Formula & Symmetry & System & Method & Remark & Result \\
\hline
BaBiO(AsO$_{4}$) & P$\bar{1}$, no. 2 & - & ML-HSE06 & - & optical permittivity ε$_{opt}$ 3.44 \\
RbTmO$_{2}$ & R$\bar{3}$m, no. 166 & N replacing O & ML-HSE06 & further charges may be stable; 4f levels left out & (0/-1) CTL above the VBM 2.43 eV \\
Eu$_{4}$Mn$_{2}$TaSbS$_{11}$F & Cmc2$_{1}$, no. 36 & - & ML-r²SCAN & - & bulk modulus 46.1 GPa \\
a-Sr$_{0.6}$Hf$_{0.4}$O$_{1.4}$–monolayer MoSe$_{2}$ interface & - & - & ML-r²SCAN with hybrid band edges & a learned potential made the glass; this method failed a lab check & ΔE$_{c}$ (barrier for electrons) 3.16 eV \\
Li6CoMn3O10 & P1 & - & ML-r²SCAN & - & m$_{e}$* 4.7 m_0 \\
PtCoO$_{2}$(0001) on ZnPdF$_{6}$(01$\bar{1}$2) & - & - & ML-r²SCAN+rVV10 with HSE06 band edges & this method failed a lab check & Schottky barrier height for electrons 0.92 eV \\
Sn$_{0.0625}$Si$_{0.9375}$/Ge$_{0.125}$Si$_{0.875}$ interface grown on Si(001) & - & - & ML-HSE06 with spin–orbit coupling & this method failed a lab check & valence band offset of Si$_{0.9375}$Sn$_{0.0625}$ with respect to Si$_{0.875}$Ge$_{0.125}$ 0.13 eV \\
OsAl$_{2}$(001) on top of cubic HfO$_{2}$(110) & - & - & ML-r²SCAN+rVV10 with HSE06 band edges & - & valence band offset of OsAl$_{2}$ with respect to HfO$_{2}$ 3.69 eV \\
BaRuTaO$_{6}$ & P$\bar{1}$, no. 2 & - & ML-HSE06 & - & optical permittivity ε$_{opt}$ 4.66 \\
NaSr7CuOsO11 & Pbcn & O migration by the vacancy mechanism, charge: -2, path: the easiest & ML-HSE06 on a learned potential's paths & - & activation energy for migration 1.07 eV \\
C6H5NO2S3 & P21/c & - & ML-r²SCAN+rVV10 & - & effective hole mass 6.0 m_0 \\
RbSbS$_{2}$ & C2/c, no. 15 & (11$\bar{2}$) face & ML-r²SCAN+rVV10 & - & surface formation energy 0.28 J/m^2 \\
MoIr/GaP(110) interface & - & - & ML-r²SCAN & - & specific interfacial energy 1.09 J/m^2 \\
KTlGeSe3 & C2/m & - & ML-r²SCAN & - & static dielectric constant 14.0 \\
ordered Sc$_{0.25}$In$_{0.75}$N & Cm, no. 8 & N vacancy defect & ML-DD-RSH-CAM & further charges may be stable & (0/-1) CTL above the VBM 2.12 eV \\
V$_{6}$Ga$_{2}$N & Pm, no. 6 & - & ML-PBEsol & - & bulk resistivity at room temperature 109 micro-ohm cm \\